Estimates for ideal, clean interfaces

We ran estimated r2SCAN+rVV10 on orthorhombic AlO<sub>2</sub>H(100)/tetragonal PbTiO<sub>3</sub>(210) and found that its work of separation per unit area is 0.76 J/m². When tetragonal Ti<sub>5</sub>Te<sub>4</sub>(110)/tetragonal V<sub>3</sub>B<sub>2</sub>(100) is calculated with estimated r2SCAN+rVV10, the work of separation per unit area is 2.24 J/m². We ran estimated r2SCAN+rVV10 on P63/mmc V2AlC(0001) on P63/mmc Pm(0001) and found that its work of separation per unit area is 3.34 J/m². When hexagonal Re(10-10)/orthorhombic VB(111) is calculated with estimated r2SCAN+rVV10, the work of separation per unit area is 5.22 J/m². When cubic Cu<sub>3</sub>Au(100)/tetragonal TiH<sub>2</sub>(112) is calculated with estimated r2SCAN+rVV10, the work of separation per unit area is 2.32 J/m². When cubic TlBr(110)/perovskite YScO<sub>3</sub>(100) is calculated with estimated r2SCAN+rVV10, the work of separation per unit area is 0.94 J/m². When BaSnF6(11-20) (R-3) on Na2Se(111) (Fm-3m) is calculated with estimated r2SCAN+rVV10, the work of separation per unit area is 0.41 J/m². When cubic Cu<sub>3</sub>Au(100)/cubic MgS(100) is calculated with estimated r2SCAN+rVV10 (remark: this method failed a lab check: work of separation), the work of separation per unit area is 1.09 J/m². When rock-salt NaI(100)/rhombohedral Ga<sub>3</sub>PO<sub>7</sub>(11-20) is calculated with estimated r2SCAN+rVV10, the work of separation per unit area is 1.06 J/m². When P4/mmm FePt(001) on C2/m Ni3Sn4(20-1) is calculated with estimated r2SCAN+rVV10, the work of separation per unit area is 3.49 J/m². When α-Ga(100)/orthorhombic Ag<sub>3</sub>Sn(001) is calculated with estimated r2SCAN+rVV10, the work of separation per unit area is 1.32 J/m². When I4/mcm Fe2B(001) on Fm-3m Cs2TeCl6(100) is calculated with estimated r2SCAN+rVV10 (remark: this method failed a lab check: work of separation), the work of separation per unit area is 0.4 J/m². We ran estimated r2SCAN+rVV10 on rhombohedral TlBiTe<sub>2</sub>(0001)/rhombohedral Sr<sub>2</sub>NI(10-14) and found that its work of separation per unit area is 0.34 J/m². When L21 Co<sub>2</sub>FeAl(100)/orthorhombic CoGe<sub>2</sub>(111) is calculated with estimated r2SCAN+rVV10, the work of separation per unit area is 4.01 J/m². We ran estimated r2SCAN+rVV10 on cubic TbHg(100)/tetragonal BaTiO<sub>3</sub>(110) (remark: this method failed a lab check: work of separation) and found that its work of separation per unit area is 2.09 J/m². When tetragonal WB(112)/cubic RbCaF<sub>3</sub>(100) is calculated with estimated r2SCAN+rVV10 (remark: this method failed a lab check: work of separation), the work of separation per unit area is 1 J/m². We ran estimated r2SCAN+rVV10 on Pnna SnWO4(010) on R-3m SrCN2(01-12) and found that its work of separation per unit area is 0.28 J/m². We ran estimated r2SCAN+rVV10 on hexagonal ScTe(10-10)/hcp Os(10-10) and found that its work of separation per unit area is 2.11 J/m². When hexagonal LaCu<sub>2</sub>(0001)/tetragonal TaO<sub>2</sub>(101) is calculated with estimated r2SCAN+rVV10, the work of separation per unit area is 1.76 J/m². We ran estimated r2SCAN+rVV10 on P6422 TaSi2(0001) on I-42m Cu2CdGeSe4(001) (remark: this method failed a lab check: work of separation) and found that its work of separation per unit area is 1.5 J/m². When α-V<sub>3</sub>S(101)/trigonal Ti<sub>3</sub>O(10-10) is calculated with estimated r2SCAN+rVV10, the work of separation per unit area is 3.72 J/m². When cubic TaC(100)/cubic KCl(110) is calculated with estimated r2SCAN+rVV10 (remark: this method failed a lab check: work of separation), the work of separation per unit area is 0.45 J/m². When tetragonal BaNb<sub>4</sub>O<sub>6</sub>(100)/cubic RbI(100) is calculated with estimated r2SCAN+rVV10 (remark: this method failed a lab check: work of separation), the work of separation per unit area is 0.44 J/m². We ran estimated r2SCAN+rVV10 on I4/mcm W5Si3(101) on Cmc21 Si2N2O(100) (remark: this method failed a lab check: work of separation) and found that its work of separation per unit area is 3.11 J/m². When tetragonal MoSi<sub>2</sub>(101)/tetragonal Ca<sub>4</sub>Sb<sub>2</sub>O(001) is calculated with estimated r2SCAN+rVV10 (remark: this method failed a lab check: work of separation), the work of separation per unit area is 1.13 J/m². When cubic SrTl(100)/cubic Laves phase PrPt<sub>2</sub>(100) is calculated with estimated r2SCAN+rVV10, the work of separation per unit area is 2.38 J/m². We ran estimated r2SCAN+rVV10 on orthorhombic Hf<sub>3</sub>AlN(001)/foordite SnNb<sub>2</sub>O<sub>6</sub>(100) (remark: this method failed a lab check: work of separation) and found that its work of separation per unit area is 1.72 J/m². When orthorhombic RbO(001)/cubic KMgF<sub>3</sub>(100) is calculated with estimated r2SCAN+rVV10, the work of separation per unit area is 0.26 J/m². We ran estimated r2SCAN+rVV10 on P63/mmc Co(10-10) on P63/mmc Ru(0001) and found that its work of separation per unit area is 4.41 J/m². When tetragonal MnF<sub>2</sub>(100)/tetragonal Ca<sub>4</sub>Sb<sub>2</sub>O(001) is calculated with estimated r2SCAN+rVV10, the work of separation per unit area is 0.89 J/m². When cubic Fe<sub>4</sub>N(111)/fcc Rh(111) is calculated with estimated r2SCAN+rVV10, the work of separation per unit area is 5.77 J/m². We ran estimated r2SCAN+rVV10 on cubic BaO(100)/rhombohedral Ba<sub>2</sub>NF(10-14) and found that its work of separation per unit area is 1.05 J/m².